This document contains no calculations or measurements, only machine-learned estimates of what each named method would give. Some random noise has been added.

At the estimated r2SCAN+rVV10 level, the relaxed separation work for an overlayer of La(001) on Nb₂C(011̄1) with Cr impurities at 1.2e15 cm⁻² at the buried interface (remark: this method has passed no lab check, and failed one on pairs that react) is 3.34 J m-2.
We report the estimated r2SCAN+rVV10 impurity-modified work of separation for the TiAl(101)/Hf-ended SrHfO₃(010) interface with 3/4 ML of Mg (remark: this method failed a lab check: a work of adhesion's change between two substrates) as about 1.17 J m-2.
Estimated r2SCAN predicts the relaxed adhesion energy (work per area to split the interface, minimized over which surface keeps the impurity) for an overlayer of Ag(111) on B-ended VB₂(0001) with 1.3e15 atoms/cm² of H at the buried interface (remark: not checked against measurements) to be 0.15 J m-2.
Estimated r2SCAN+rVV10 puts the relaxed separation energy per unit area for Pd(111) in contact with polar orthorhombic hafnia-structured ZrO₂(210) across an interface containing 5.2 atoms of B per square nanometre (remark: this method failed a lab check: a work of adhesion's change between two substrates) at 1.4 J m-2.
The estimated r2SCAN+rVV10 relaxed separation work (lower of the values for leaving the impurity on the film or on the substrate) for the W(110)-on-quartz-structured SiO₂(0001) interface carrying 3.6 atoms/nm² of Cr (remark: this method failed a lab check: a work of adhesion's change between two substrates) is about 0.6 J m-2.
We report the estimated r2SCAN+rVV10 film-substrate work of separation (including relaxation, with the impurity remaining on the surface where it is more stable) for a layer of Ir(111) on a substrate of SrF₂(110) with 2.1 atoms/nm² of C sandwiched between them (remark: this method failed a lab check: a work of adhesion's change between two substrates) as 0.3 J m-2.
Estimated r2SCAN+rVV10 relaxed work of separation (cost per unit area of detaching the film, with the impurity on the more favourable face) for Ba(110) on TiN(110) with C at 3.0 atoms per nm² where the two meet (remark: this method has passed no lab check, and failed one on pairs that react): about 2.24 J m-2.
If you need the work of separation for Mo(110) bonded to LiF(001) with N at an areal density of 7.9 nm^-2 in between (remark: not checked against measurements), estimated r2SCAN gives 0.02 J m-2.
In this work, the relaxed work of separation for Ca(111) deposited over 2.1 B atoms per square nanometre on TiSi(210) (remark: this method has passed no lab check, and failed one on pairs that react) at the estimated r2SCAN+rVV10 level is 1.92 J m-2.
